Rough figures, taken from calculations and perturbed at random.

For the binding energy Eb (energy released on pairing) for Ga_Si^{1-} + Ge_Si^{0} ⇌ (Ga_Si–Ge_Si)^{1-} for Ga on Si's site next to Ge on Si's site in alpha-quartz SiO2 (P3221), the approximate HSE06 value is about 0.0 eV.
Checked the approximate r2SCAN+rVV10 with HSE06 band edges ΔEc (CdZnTe2 relative to Si3Ge) for CdZnTe2(100) [P-4m2] [zincblende (110)]/Si3Ge(112) [P-4m2] [diamond structure (110)] and got 0.35 eV.
The segregation energy with respect to a bulk site that approximate HSE06 with spin–orbit coupling (Ansatz) assigns to a-Ti0.50Si0.50/Si (contact sample 23, dopant: B_Si, plane 3, site 1, NN: 4 Si) is about -0.86 eV.
Density functional theory with approximate r²SCAN puts the energy barrier for migration along [0 0 1] for vacancy-mediated titanium diffusion on the hafnium sublattice in monoclinic HfO2 (#14, charge state -4) at about 2.27 eV.
For indium hopping between interstitial positions in AlN (charge state +1) (remark: r2SCAN's barrier changed by +0.47 eV from the smaller supercell to the larger, so it may not be converged in the cell's size), approximate r²SCAN gives the 3D migration energy Em (upper bound) as about 1.76 eV.
Entry for Ni in Ru at 700 K: approximate r²SCAN ΔG_seg at grain boundaries = about -0.34 eV.
